formula & space group & system & method & remark & result \\
\hline
barium strontium titanium oxide (BaSr$_3$Ti$_4$O$_{12}$) & I4mm & scandium dopant on a titanium site & an ML model of the study of a defect (r²SCAN, against HSE06's band edges, with one trapped carrier's self-interaction removed) & further charges may be stable & defect formation energy at mid-gap under the most favorable growth conditions -0.03 eV \\
rhodium trifluoride & R$\bar{3}$c & fluorine self-interstitial, growth conditions giving the lowest defect formation energy & ML-r²SCAN with HSE06 band edges & further charges may be stable & defect formation energy E^f for a mid-gap Fermi level 2.29 eV \\
barium bismuth niobium oxide (Ba$_8$Bi$_{15}$NbO$_{48}$) & P312 & carbon dopant on an oxygen site, growth conditions giving the lowest defect formation energy & ML-r²SCAN with HSE06 band edges & further charges may be stable & defect formation energy E^f for a mid-gap Fermi level 4.87 eV \\
Zn$_2$Si$_2$As$_3$P & C2 & antisite silicon on the zinc sublattice, growth conditions giving the lowest defect formation energy & ML-r²SCAN+rVV10 with HSE06 band edges & further charges may be stable & defect formation energy E^f for a mid-gap Fermi level 1.61 eV \\
potassium antimonide & P6$_3$/mmc & missing potassium atom, growth conditions giving the lowest defect formation energy & ML-r²SCAN+rVV10 with HSE06 band edges & further charges may be stable & defect formation energy E^f for a mid-gap Fermi level 0.63 eV \\
Cu$_2$CdSiTe$_4$ & I$\bar{4}$2m & magnesium dopant on a copper site, growth conditions giving the lowest defect formation energy & ML-r²SCAN+rVV10 with HSE06 band edges & further charges may be stable & defect formation energy E^f for a mid-gap Fermi level 0.86 eV \\
barium aluminum oxide (BaAl$_4$O$_7$) & Pnma & aluminum self-interstitial, growth conditions giving the lowest defect formation energy & ML-r²SCAN with HSE06 band edges & further charges may be stable & defect formation energy E^f for a mid-gap Fermi level -0.97 eV \\
yttrium rhodium oxide (Y$_3$RhO$_6$) & R$\bar{3}$ & cobalt dopant on a rhodium site & an ML model of the study of a defect (r²SCAN, against HSE06's band edges, with one trapped carrier's self-interaction removed) & further charges may be stable & defect formation energy at mid-gap under the most favorable growth conditions -0.20 eV \\
CaV2O6 & Pbcn & interstitial V, in the growth that favours it most & ML-r²SCAN with HSE06 band edges & further charges may be stable & defect formation energy E^f for a mid-gap Fermi level 0.20 eV \\
NiTi(BO$_3$)$_2$ & R$\bar{3}$ & oxygen self-interstitial, growth conditions giving the lowest defect formation energy & ML-r²SCAN with HSE06 band edges & further charges may be stable & defect formation energy E^f for a mid-gap Fermi level 3.81 eV \\
bismuth(III) selenide & C2/m & arsenic dopant on a selenium site, growth conditions giving the lowest defect formation energy & ML-r²SCAN+rVV10 with HSE06 band edges & further charges may be stable & defect formation energy E^f for a mid-gap Fermi level 0.82 eV \\
Re$_2$SeS$_3$ & No. 44 & native Re interstitial, under the most favorable growth conditions for the defect & ML-r²SCAN with HSE06 band edges & further charges may be stable & defect formation energy E^f for a mid-gap Fermi level 4.31 eV \\